Machine-learning estimates, not calculations

surrogate r²SCAN+rVV10 predicts that a film of LaSb(100) on Ta2Se3(10-1) has an ideal work of separation of 0.6 J/m². surrogate r²SCAN+rVV10 gives a film of Ru(0001) on LiTl(110) an ideal work of separation of 2.83 J/m². surrogate r²SCAN+rVV10 predicts that a film of cubic CuI(110) on BeS(110) has an ideal work of separation of 0.2 J/m². surrogate r²SCAN+rVV10 predicts that the V(110)/N-ended Ta2N(11−21) interface (remark: this method has passed no lab check, and failed one on pairs that react) has an ideal work of separation of 4.51 J/m².